Rb₂LiSbS₄ (space group I4̄2m)
functional: ML-r2SCAN+rVV10 shifted to the HSE06 gap
index of refraction at 589 nm: 2.12

ordered CdS₀.₇₅Se₀.₂₅ (space group P4̄3m), neutral vacant cadmium site, Cd-rich conditions
functional: ML-r2SCAN+rVV10
formation energy before relaxation: 4.52 eV

AcGdPbO₄ (space group P2)
functional: ML-r2SCAN
mh* (∥ c): 1.93 mₑ

RaPtTeO6 (space group P312)
functional: ML-HSE06
birefringence δ: 0.334